Rough figures, taken from calculations and perturbed at random.

In this work, the E_seg (relative to bulk Si0.75Ge0.25) for interstitial sodium at the interface of silicon grown on (001)-oriented Si0.75Ge0.25 (0.83×10¹⁴ per cm²) (remark: the alloy is an ordered stand-in) at the approximate DFT-r2SCAN level is -0.06 eV.
The approximate DFT-r2SCAN functional places the segregation energy relative to bulk silicon for interstitial chlorine at the interface of GaP grown on (001)-oriented silicon (1.69×10¹⁴ per cm²) at -0.04 eV.
Approximate DFT-r2SCAN segregation energy relative to bulk germanium for the O interstitial at the interface between Ge and the Si(001) substrate (0.84×10¹⁴ per cm²) (remark: a nearly equal site gives another shift): -1.81 eV.
Applied to an interfacial P_Ge or P_Si defect in the Ge/Si(001) heterostructure (0.84×10¹⁴ per cm²), approximate DFT-r2SCAN gives the segregation energy relative to bulk silicon as 0.05 eV.
In the approximate DFT-r2SCAN description of P replacing As at the interface between In0.5Al0.5As and the In0.5Ga0.5As(001) substrate (1.44×10¹⁴ per cm²), the E_seg (relative to bulk In0.5Al0.5As) is 0.03 eV.
Evaluating the E_seg (relative to bulk In0.5Al0.5As) for N in place of As at the interface of In0.5Al0.5As on In0.5Ga0.5As(001) (1.44×10¹⁴ per cm²) with approximate DFT-r2SCAN gives 0.0 eV.
Within the approximate DFT-r2SCAN approximation, the segregation energy relative to bulk germanium for Ge on (001)-oriented Si0.25Ge0.75 with Te occupying Ge or Si lattice sites at the interface (0.79×10¹⁴ per cm²) (remark: the alloy is an ordered stand-in) takes the value about -0.01 eV.
The segregation energy relative to bulk silicon for an interfacial S_Ge or S_Si defect in the Ge/Si(110) heterostructure (0.8×10¹⁴ per cm²), according to approximate DFT-r2SCAN, is about -0.15 eV.
Estimated E_seg (relative to bulk In0.5Al0.5As) for B in place of Al or In at the interface of In0.5Al0.5As on InP(001) (0.72×10¹⁴ per cm²) (approximate DFT-r2SCAN): about -0.37 eV.
Approximate DFT-r2SCAN | the O interstitial at the interface between Ge and the Si(110) substrate (0.8×10¹⁴ per cm²) | segregation energy relative to bulk silicon | 0.0 eV
Result for Be replacing Ga at the interface between InAs and the GaSb(001) substrate (1.33×10¹⁴ per cm²), approximate DFT-r2SCAN level, E_seg (relative to bulk GaSb): -0.05 eV.
